Estimated by a model fitted to DFT

Task: estimate the ML-predicted r2SCAN+rVV10 result for Pm-3m LuMg(111) on P4/mmm FePt(100).
Answer: work of separation 4.17 J/m²

Q: What does ML-predicted r2SCAN+rVV10 give for a film of CsCl-type TbMg(100) on orthorhombic PtGe2(110)?
A: The work of separation is 2.92 J/m².

Q: What does ML-predicted r2SCAN+rVV10 give for a film of trigonal Ta2C(0001) on tetragonal TiGa3(001)?
A: The work of separation is 4.62 J/m².

Q: What does ML-predicted r2SCAN+rVV10 give for a film of cubic HoTl(110) on cubic perovskite RbCaF3(110) (remark: this method failed a lab check: work of separation)?
A: The work of separation is 1.04 J/m².